Estimates from a network trained on simulations (not first-principles results):

Formula & Space group & Method & K$_{0}$ [GPa] \\
\hline
CuAlMoTe4 & I-4 & ML-r2SCAN+rVV10 & 34.2 \\